Estimates from a network trained on simulations for real and hypothetical materials (not calculations)

[ML-r2SCAN+rVV10] amorphous Ta98H2 oxynitride with 70% N (remark: a learned potential made the glass): formation energy = -1.80 eV/atom